A fitted model's guesses for real and hypothetical materials (not first-principles results)

We ran ML-r2SCAN on Na$_{2}$ZnTiO$_{4}$ in I-4, No. 82 and found that its hole effective mass m$_{h}$* is 4.3 m0. We ran ML-r2SCAN+U on MgNiW2O8 in P1 and found that its hole effective mass m$_{h}$* is 4.7 m0.